Provenance: each value below was estimated by a machine-learned model emulating the named method, and none was calculated or measured. Some random noise has been added.

Turning to a single O interstitial at the Si (111) face beneath a layer of ReSi (relaxed from COD 4124670) (remark: an idealized interface), the ML-estimated r²SCAN interface segregation energy (lowest-energy interface site minus semiconductor bulk site) amounts to 0.20 eV.
At the ML-estimated r²SCAN level, the dopant segregation energy (best interface site relative to the semiconductor interior, negative if the interface is preferred) for a substitutional Sb atom at the plane of contact between Li (bcc) and Ge (100) (remark: an idealized interface) is -1.6 eV.
With ML-estimated r²SCAN, the interfacial segregation energy (energy at the preferred interface site, taking the semiconductor interior as zero) for one Sb atom in place of a host Si atom at the interface that Si (100) forms with Ga (remark: an idealized interface) is about -1.47 eV.
ML-estimated r²SCAN segregation energy (dopant energy at the best interface site minus that inside the semiconductor) for the Sc_i defect in the interfacial region of Sb/SiGe (110) (remark: an idealized interface): -1.7 eV.
With ML-estimated r²SCAN, the interfacial segregation energy for substitutional B on the Si site at the interface between RhGa and Si (100) (remark: an idealized interface) is -0.6 eV.
Going by ML-estimated r²SCAN, the segregation energy (negative when the best interface site is more stable than a site inside the semiconductor) for an extra Pd atom between lattice sites at the junction of a-Ba0.8La0.2O1.1 and Si (100) (remark: an idealized interface; a learned potential made the glass) should be -0.51 eV.
The ML-estimated r²SCAN functional places the dopant segregation energy (positive if the dopant prefers the semiconductor interior to every interface site) for the Ru_i defect at the buried interface of NbGe2-covered Si (111) (remark: an idealized interface) at -2.3 eV.
The interfacial dopant segregation energy for substitutional N on the Ge site located at the Ge (111)/Ni3Si boundary (remark: an idealized interface), according to ML-estimated r²SCAN, is -1.6 eV.
For the interface segregation energy (lowest-energy interface site minus semiconductor bulk site) of the C interstitial at the junction of Pb and Si (110) (remark: an idealized interface), ML-estimated r²SCAN yields -1.4 eV.
In the ML-estimated r²SCAN description of an interstitial Mn atom at the Er3Si5/Ge (110) interface (remark: an idealized interface), the interfacial segregation energy is about -3.0 eV.
For substitutional C at the Si (100) face beneath a layer of Rh2Ge (Co2Si type) (remark: an idealized interface), ML-estimated r²SCAN gives the segregation energy (dopant energy at the best interface site minus that inside the semiconductor) as -0.61 eV.
For a system consisting of the MoN/Si (100) interface with an interstitial Au atom (remark: an idealized interface), the ML-estimated r²SCAN segregation energy (energy change on moving the dopant from inside the semiconductor to its most stable interface site) is -1.27 eV.
The ML-estimated r²SCAN prediction for the interface segregation energy (referenced to the dopant inside the semiconductor, negative if the best interface site attracts it) of an interface between Zr3Au and Ge (100) containing one Na atom in an interstitial position (remark: an idealized interface) is about -1.3 eV.
[ML-estimated r²SCAN] The segregation energy (best interface site versus semiconductor bulk, negative values favour pile-up) for the Ti2In5/Si (100) interface with substitutional Ga (remark: an idealized interface) is -1.0 eV.
For the Eu (bcc)/SiGe (100) heterointerface hosting the Cr interstitial (remark: an idealized interface), the segregation energy (minimum dopant energy over interface sites minus its energy within the semiconductor) expected from ML-estimated r²SCAN is about -2.1 eV.
[ML-estimated r²SCAN] The interface segregation energy (lowest-energy interface site minus semiconductor bulk site) for an interface between Tl and Ge (111) containing the vanadium interstitial (remark: an idealized interface) is about -1.41 eV.
Checked the ML-estimated r²SCAN dopant segregation energy (best interface site relative to the semiconductor interior, negative if the interface is preferred) for F at an interstitial site at the interface between TiCu2Al and Si (111) (remark: an idealized interface) and got -1.2 eV.
